# Neural-network predictions

[ML-DFT (r2SCAN)] BaSrO3 [Pnma], (100) surface: adsorption energy of O by r2SCAN = 1.67 eV
[an ML model of the study of adsorption in HSE06+D4 (starting from r2SCAN's structures)] Sr2NiO3 [Pnma], (100)-oriented surface: adsorption energy of H by HSE06+D4 = -0.58 eV
[ML-RPBE] Hf2CoSi2 [P4/mbm], (211)-oriented surface: adsorption energy of Cl by RPBE = -2.14 eV
[ML-RPBE] Pd2Te3 [R-3m], (0001)-oriented surface: adsorption energy of O by RPBE = 1.99 eV
[ML-RPBE] nickel ferrite [Fd-3m], (311)-oriented surface: adsorption energy of O by RPBE = 1.50 eV
[an ML model of the study of adsorption in HSE06 (starting from r2SCAN's structures)] MgMnAl2 [P4/nmm], (001)-oriented surface: adsorption energy of H by HSE06 = -0.11 eV
[ML-DFT (r2SCAN)] Mo2AlGe [P63/mmc], (10-10)-oriented surface: adsorption energy of O by r2SCAN = -1.29 eV
[ML-DFT (r2SCAN)] SnCo4Ni [F-43m], (111)-oriented surface: adsorption energy of N by r2SCAN = -0.37 eV
[an ML model of the study of adsorption in HSE06 (starting from r2SCAN+rVV10's structures)] Cu2VAl [Fm-3m], (110) surface: adsorption energy of S by HSE06 = -2.51 eV
[an ML model of the study of adsorption in HSE06+D4 (starting from r2SCAN's structures)] Ce2Ho3CuTe12 [Pm], (10-2) surface: adsorption energy of N by HSE06+D4 = 0.64 eV
[an ML model of the study of adsorption in HSE06 (starting from r2SCAN's structures)] CaZrP2 [I41/amd], (100)-oriented surface: adsorption energy of H2O by HSE06 = -0.52 eV
[an ML model of the study of adsorption in HSE06+D4 (starting from r2SCAN's structures)] V3MoS6 [P6322], (0001)-oriented surface: adsorption energy of OH by HSE06+D4 = -1.66 eV
[an ML model of the study of adsorption in HSE06 (starting from r2SCAN's structures)] Co3CrGe3Sb6Se3 [R-3], (10-11) surface: adsorption energy of CO by HSE06 = -1.58 eV
[ML-DFT (r2SCAN)] Sc2Ti2N3 [C2/m], (31-1)-oriented surface: adsorption energy of H by r2SCAN = -1.00 eV
[an ML model of the study of adsorption in HSE06+D4 (starting from r2SCAN+rVV10's structures)] AlCeN2 [R-3m], (10-14)-oriented surface: adsorption energy of CO by HSE06+D4 = -1.29 eV
[ML-RPBE] Ba2Au2Sn [Immm], (001) surface: adsorption energy of H by RPBE = 0.05 eV